These calculated values have been blurred a little, so none is exact

According to approximate HSE06, a complex of phosphorus replacing a carbon atom and phosphorus on the silicon site in 4H-SiC has a reaction energy gain for P_C(+1) + P_Si(+1) → P_C–P_Si(+2) of -0.49 eV. According to approximate HSE06, a Si_Hf substitution next to Ti at a Hf site in HfSiO4 (I41/amd) has a E(-2/-3) − E_VBM of 6.09 eV. At the approximate HSE06 level, a Mg_Hf substitution next to a Sn_Hf substitution in monoclinic HfO2 (remark: the host may rearrange around Mg_Hf–Sn_Hf(+1); a lower state of Mg_Hf–Sn_Hf(+1) may be missing) shows a ε(+1/0) − E_V of 0.91 eV. According to approximate HSE06, the +3 state of O-site F with an adjacent O vacancy in Al2O3 (corundum) (remark: The guest and the vacancy have formal charges of one sign, so they may repel, and be kept together only by the definition) has a long-range migration barrier (in all three dimensions) of 1.38 eV. According to approximate HSE06, the oxygen vacancy in HfZrO4 (Pc) (an ordered alloy) has a E(+1/0) − E_VBM of 3.63 eV.